# Approximate values from a learned model for known or invented materials (not simulated directly)

| formula | space group | theory | predicted band gap [eV] |
|---|---|---|---|
| Sc6WO12 | P1, no. 1 | ML-GW (G0W0@r²SCAN) | 5.17 |
| Sc2Pd3Sn | Cmmm | ML-HSE | 0.00 |
| Rb2KAcCl6 | P21/c, no. 14 | ML-HSE | 6.75 |
| Lu6Se2S | P4332, no. 212 | ML-HSE | 0.00 |
| MgTa4Se8 | P63/mmc, no. 194 | ML-HSE | 0.00 |
| TaSb2 | C2/m, no. 12 | ML-HSE | 0.00 |
| BaYScTiO6 | R3, no. 146 | ML-HSE | 4.73 |
| Na2CaNiF6 | Pmc21, no. 26 | ML-HSE | 6.38 |
| Cu4HfSe4 | P-43m, no. 215 | ML-HSE | 2.30 |
| Rb4IF2Cl | I-42m, no. 121 | ML-HSE | 5.23 |
| Sn4TeSe3 | Pmn21 | ML-HSE | 0.52 |
| Sr2MnZrO6 | C2/m, no. 12 | ML-HSE | 3.51 |
| Mg2PCl | I-42d, no. 122 | ML-HSE | 2.97 |
| Li2NbO3 | Fddd, no. 70 | ML-HSE | 1.40 |
| CrSiUO8 | P21/c, no. 14 | ML-HSE | 3.76 |
| Zn2InO4 | P2/m, no. 10 | ML-HSE | 1.48 |